Estimates from a network trained on simulations for real and hypothetical materials (not simulated directly)

Calculations on the CdTe/HgxCd1−xTe (x = 0.625) heterojunction, coherently strained to (001)-oriented Zn0.625Cd0.375Te with ML-HSE06+SOC (remark: this method failed a lab check) yield a VBM of CdTe relative to Hg0.625Cd0.375Te of -0.3 eV.
With ML-r2SCAN meta-GGA, we obtain for triclinic Ta7Ni8RuC16 (P-1, no. 2) a compression modulus of 287 GPa.
Calculations on CsAsS2 (R-3) with ML-HSE06 hybrid DFT yield an estimated energy gap of 2.9 eV.
With ML-r²SCAN+U, we obtain for trigonal Al2TeO6 (P321, no. 150) a ΔHf of -2.4 eV atom⁻¹.
With ML-r²SCAN and r²SCAN+rVV10, we obtain for triclinic In3ZrF7 (P1, no. 1) a low-frequency dielectric constant of 27.
Calculations on the (101) surface of AuAs2 (Pnnm) with ML-r2SCAN meta-GGA yield a vacuum work function of 4.9 eV.
With ML-r²SCAN+rVV10 with HSE06 band edges, we obtain for CrSBr (001) covered by CsS (101) a VBM of CsS relative to CrSBr of 1.1 eV.
With ML-r2SCAN meta-GGA, we obtain for triclinic Ba3DyTa3O11(O2) (P1, no. 1) (remark: without LO-TO splitting) an ω_max(Γ) of 930 cm^-1.
With ML-r2SCAN meta-GGA, we obtain for the (210) surface of SiZn (P213) a vacuum work function of 4.5 eV.
With ML-r²SCAN+rVV10 with HSE06 band edges, we obtain for Pnma YF3(010) on Fd-3m Ge(100) a VBM of YF3 relative to Ge of -6.6 eV.
Calculations on W3In/a-Al2O3 with ML-r2SCAN meta-GGA (remark: a learned potential made the glass; this method failed a lab check) yield an effective work function (EWF) of 4.2 eV.
Calculations on tetragonal Hf6HgTe10 (P4/mmm, no. 123) with ML-r2SCAN meta-GGA yield an αV/3 at room temperature of 14 ppm/K.